These calculated values have been blurred a little, so none is exact.

Method: approximate r²SCAN; property: metastable charge-state transition level (-/2-) referenced to the VBM; structure: the Sn(Hf)–Cuᵢ center in m-HfO₂; value: about 5.26 eV.
System: migration of the As(N)–V(N) pair in orthorhombic Si₂N₂O (No. 36, q=+1) (remark: The program warned of excitonic_instability at the lowest form or on the highest hop, so an electronic state may not be the lowest; At the highest saddle the closed shell isn't the lowest electronic state); functional: approximate r²SCAN; upper bound on the migration barrier in the (1 0 0) plane: about 5.1 eV.
Applied to migration of the N(O)–V(O) pair in bixbyite Y₂O₃ (No. 206, q=+1), approximate r²SCAN gives the energy at the top of the highest solute-atom jump as about 1.47 eV.
Result for a vacancy of Al next to interstitial H in zinc-blende AlAs (F-43m) (remark: v_Al–H_i can rearrange into a lower defect; v_Al can rearrange into a lower defect), approximate HSE level, E_bind for neutral defects (positive means attraction): about 2.96 eV.
The valence band offset (Si₀.₈₄₃₇₅Ge₀.₁₅₆₂₅ relative to Si₀.₉₆₈₇₅Sn₀.₀₃₁₂₅) obtained with approximate HSE06+SOC for the junction between SiGe (Ge fraction 0.15625) and SiSn (Sn fraction 0.03125), pseudomorphic on Si₀.₇₅Ge₀.₂₅(001) is about 0.00 eV.
As for the Be(Al)–Ge(Al) center in 2H-AlN, the E_bind for neutral defects (positive means attraction) with approximate HSE comes out at about 4.26 eV.
Our approximate r2SCAN+rVV10 estimate of the work of separation for rhombohedral MgTiO₃(0001) on top of rhombohedral Sb₂Te₂Se(0001) is 0.90 J m⁻².
